# Properties predicted by machine learning for materials that may not exist

Compound, Space group, System, Method, Activation barrier for hopping [eV]
ZnSO4, P2/c, "Zn migration by the vacancy mechanism, charge: 2, path: the easiest", ML-r2SCAN on a learned potential's paths, 0.93
Li2ScCd2InO6, P1, "Cd migration by the vacancy mechanism, charge: 2, path: the easiest", ML-HSE06 on a learned potential's paths, 1.02
monoclinic Y6Ge4O17, P2/c, "Y vacancy migration, ion charge: 3, path: the easiest", ML-r2SCAN on a learned potential's paths, 1.97
monoclinic Sr4Li4Ce4Te9S3, P21/c, "interstitial Sr diffusion, ion charge: 3, path: the easiest", ML-r2SCAN on a learned potential's paths, 1.04
monoclinic Cu6Sn5, -, "Cu vacancy migration, path: the easiest", ML-r2SCAN on a learned potential's paths, 0.99
tetragonal HfInGa2, P4/mmm, "interstitial Ga diffusion, path: the easiest", ML-r2SCAN on a learned potential's paths, 0.29
tetragonal Ba3TeS2O12, I-4m2, "Ba vacancy migration, ion charge: 2, path: the easiest", ML-HSE06 on a learned potential's paths, 1.13
Ba2SnO4, Cmce, "Ba migration by the vacancy mechanism, charge: 2, path: the easiest", ML-HSE06 on a learned potential's paths, 1.36
monoclinic In2TeS4, Pc, "interstitial S diffusion, path: the easiest", ML-HSE06 on a learned potential's paths, 0.73
cubic Co3Bi, Pm-3m, "Co vacancy migration, path: the easiest", ML-r2SCAN on a learned potential's paths, 0.96
cubic ScHfMo4, F-43m, "interstitial Sc diffusion, path: the easiest", ML-r2SCAN on a learned potential's paths, 0.62
triclinic Na2CaMg3Al2S8, P1, "Na vacancy migration, ion charge: 1, path: the easiest", ML-HSE06 on a learned potential's paths, 0.56
Ca4Mn3O10, Cmce, "O migration by the vacancy mechanism, charge: -2, path: the easiest", ML-r2SCAN+U on a learned potential's paths, 0.70
hexagonal SmPt2Al3, P6/mmm, "Al vacancy migration, path: the easiest", ML-r2SCAN on a learned potential's paths, 1.08
BiGa3P4, P-43m, "Bi migration by the interstitial mechanism, charge: 3, path: the easiest", ML-r2SCAN on a learned potential's paths, 0.55
orthorhombic BaCuScTe2Se, Cmcm, "Cu vacancy migration, ion charge: 1, path: the easiest", ML-r2SCAN+rVV10 on a learned potential's paths, 1.09